Machine-learning estimates for possibly hypothetical materials:

Q: What does ML-r2SCAN give for amorphous Fe$_{0.71}$Zr$_{0.14}$Si$_{0.11}$Co$_{0.04}$ (remark: a learned potential made the glass)?
A: The formation energy is -0.05 eV/atom.